Properties predicted by machine learning for known or invented materials.

1. a-ZrYSiON (24.4 at.% Zr, 9.5 at.% Y, 2.5 at.% Si, 54.7 at.% O and 8.9 at.% N): ML-r2SCAN with HSE06's shift (remark: a learned potential made the glass; this method failed a lab check) estimated optical band gap (Tauc) 3.95 eV
2. triclinic C₁₅H₁₈N₂O₄S (space group P1̄, triclinic): ML-r2SCAN+rVV10 G-modulus 5.6 GPa
3. monoclinic titanium trichloride (TiCl₃) (space group C2/c, monoclinic), at T = 300 K: ML-r2SCAN+U+rVV10 lattice thermal conductivity without isotope scattering 3.09 W/m-K
4. YBiTe3 (space group R3m): ML-r2SCAN+rVV10 (remark: without LO-TO splitting) maximum zone-center phonon frequency (no LO-TO splitting) 179 cm^-1